Within ML-r2SCAN, amorphous Zr54Ta30Al16 oxide (remark: a learned potential made the glass) is found to have a static dielectric constant of 19.8.